Values estimated by a neural network for known or invented materials (not first-principles results).

At the ML-r2SCAN+rVV10 level, Sc4Cd3Ge2BiTe6 (P2/m) shows an interband contribution to ε_2 at 1.25 eV of 10.
At the ML-r2SCAN level, Pt8In2Sb (P4/mmm) shows an interband contribution to ε_2 at 1.5 eV of 51.
At the ML-r2SCAN+rVV10 level, PrMg2(111)/In2Si2O7(110) shows an interface dipole of -0.9 eV.
At the ML-r2SCAN+rVV10 level, the Ta(110)/MgF2(101) interface (remark: this method failed a lab check) shows a work of adhesion W_ad (at most 2γ_metal) of 0.8 J m⁻².